# Values estimated by a neural network for known or invented materials

ML-r²SCAN+rVV10 with HSE06 band edges gives an antimony vacancy (V_Sb) in SbP3Se9 in Cc (at the chemical potential limit most favorable to the defect) (remark: further charges may be stable) an energy of defect formation with the Fermi level at the gap centre of 0.6 eV.
ML-r2SCAN meta-GGA gives GaPt4Ru3 (110) in Pmmm an energy of nitrogen adsorption with the regularized-restored SCAN (r²SCAN) functional of -0.5 eV.
ML-r2SCAN meta-GGA gives PbNaCl5 in Fdd2 an effective hole mass of 6 mₑ.
ML-r²SCAN+rVV10 gives RbLa3Bi2O3 in P3m1 a bulk modulus K of 47 GPa.